Neural-network predictions for materials that may not exist (not simulated directly)

Calculations on In2NiEu(001) (space group Pbam, no. 55) with ML-r2SCAN meta-GGA yield a surface energy of 0.97 J/m².